A fitted model's guesses (not calculations).

We ran ML-r2SCAN meta-GGA on the (211) surface of cubic Ni2ScYBa2Sb2O12 (space group Fm-3m, No. 225) (from the bulk band edges) and found that its ionisation energy is 5.64 eV. When orthorhombic MnRb2Se2S (space group Cmce, No. 64) is calculated with ML-r2SCAN+rVV10, the K0 is 20.1 GPa. When the (081) surface of orthorhombic Ir3Ni (space group Cmmm, No. 65) is calculated with ML-r2SCAN meta-GGA, the E_surf is 2.53 J m⁻². We ran ML-r2SCAN+rVV10 on tetragonal La4AsTe7 (space group P-4m2, No. 115) and found that its modulus of rigidity is 30.9 GPa.